Task: estimate the ML-r2SCAN meta-GGA result for LaTaNi2Si2 in P-6m2.
Answer: K_0 142 GPa

Q: What does an ML model of a learned potential give for Ge₀.₅₈Al₀.₄₂O₁.₇₉ glass?
A: The density ρ is 3.3 g cm⁻³.

Task: estimate the ML-r2SCAN meta-GGA result for LaPt₅ on top of BAs (001).
Answer: specific interfacial energy 0.4 J/m2

Task: estimate the ML-r²SCAN+rVV10 result for triclinic P₂₀H₂₆FNO₂ in P1.
Answer: CBM effective mass 4 m_0

Q: What does ML-r2SCAN meta-GGA give for a neutral Ge-site vacancy in cubic Ge₈PdS₈ in Fm-3m (Ge-rich)?
A: The formation energy E_f is 0.2 eV.

Q: What does an ML model of a dielectric-dependent hybrid + SOC give for the junction between β-In₀.₅Al₀.₅GaO₃ and β-In₀.₅Al₁.₅O₃, coherently strained to (010)-oriented β-Al₀.₂₅Ga₁.₇₅O₃ (remark: this method failed a lab check)?
A: The valence band offset ΔE_v (positive if lower in the second layer) is 0.5 eV.

Task: estimate the ML-HSE06 hybrid DFT result for orthorhombic MnGa₃O₆ in Ibca.
Answer: predicted bandgap 3.1 eV

Q: What does ML-r²SCAN+rVV10 give for RbNdS₂ (0001)/CaS (100) (remark: this method failed a lab check)?
A: The work of separation per unit area is 0.1 J/m2.

Task: estimate the ML-r2SCAN meta-GGA result for orthorhombic Y₁₁Al₂₀RuO₄₈ in F222.
Answer: ε_inf 3.7

Task: estimate the ML-r²SCAN+rVV10 result for a neutral Bi-site vacancy in tetragonal HfGe₄Bi₅ in P4/mmm (Bi-rich).
Answer: formation energy E_f 0.2 eV

Task: estimate the ML-r²SCAN+rVV10 with HSE06 band edges result for the 1L-SnO/TaN (110) interface (remark: this method failed a lab check).
Answer: E_c − E_F at the interface 1.8 eV

Task: estimate the ML-r²SCAN+rVV10 result for amorphous Ga13Se77S10 (remark: a learned potential made the glass).
Answer: elastic modulus 16 GPa

Q: What does ML-r2SCAN meta-GGA give for rhombohedral BiMgZnInO₆ in R3?
A: The predicted bandgap is 1.2 eV.

Task: estimate the ML-r²SCAN+rVV10 with HSE06 band edges result for monolayer MoTe2 on Nb(110) (remark: this method failed a lab check).
Answer: E_c − E_F at the interface 0.6 eV

Task: estimate the ML-r2SCAN meta-GGA result for Pt₃In deposited on amorphous SiO₂ (remark: a learned potential made the glass).
Answer: unrelaxed W_ad 0.3 J/m2

Q: What does ML-r2SCAN meta-GGA give for the Bi–Gd exchange defect in monoclinic Gd₄BiO in C2/c (charge: 0)?
A: The energy required to interchange two atoms on nearby lattice sites is 3.4 eV.